Estimated by a model fitted to DFT

Compound & Theory & Remark & Work of separation [J/m²] \\
\hline
P42/nmc Nb4O5(201) on P63/mmc NbSe2(0001) & estimated r²SCAN+rVV10 & - & 1.54 \\
MoP(10-10)/TiW(111) [bcc (111)] interface & estimated r²SCAN+rVV10 & - & 4.17 \\
WC(10-11)/YB$_{2}$(11-20) interface & estimated r²SCAN+rVV10 & - & 4.36 \\
Mo$_{3}$Si(110)/TaN(11-20) (P-6m2) interface & estimated r²SCAN+rVV10 & - & 4.5 \\
SrMg(100)/SrHfO$_{3}$(010) interface & estimated r²SCAN+rVV10 & this method failed a lab check: work of separation & 1.81 \\
CuBS$_{2}$(101)/GeAsSe(001) interface & estimated r²SCAN+rVV10 & - & 0.45 \\
hexagonal La(0001)/Ni$_{3}$Sn$_{4}$(100) interface & estimated r²SCAN+rVV10 & - & 2.97 \\
cubic TaN(100)/YCu$_{5}$(0001) interface & estimated r²SCAN+rVV10 & - & 2.17 \\
Cu(100)/NaAlF$_{4}$(010) interface & estimated r²SCAN+rVV10 & this method failed a lab check: work of separation & 0.27 \\
Ti$_{3}$AlC$_{2}$(0001)/Mg$_{3}$Sb$_{2}$(0001) interface & estimated r²SCAN+rVV10 & this method failed a lab check: work of separation & 2.21 \\
YMg(100)/CeO$_{2}$(110) interface & estimated r²SCAN+rVV10 & this method failed a lab check: work of separation & 3.35 \\
MoP(10-11)/Ga(001) interface & estimated r²SCAN+rVV10 & - & 2.47 \\
CuPd(110) on Sc-ended ScB2(0001) (aluminium diboride structure) & estimated r²SCAN+rVV10 & this method has passed no lab check, and failed one on pairs that react & 4.11 \\
NdPt$_{2}$(111)/tetragonal MoO$_{2}$(100) interface & estimated r²SCAN+rVV10 & - & 2.85 \\
CoAl(100)/InSe(0001) (P-6m2) interface & estimated r²SCAN+rVV10 & this method failed a lab check: work of separation & 2.08 \\
B$_{13}$C$_{2}$(0001)/TaTe$_{2}$(20-1) interface & estimated r²SCAN+rVV10 & - & 1.34 \\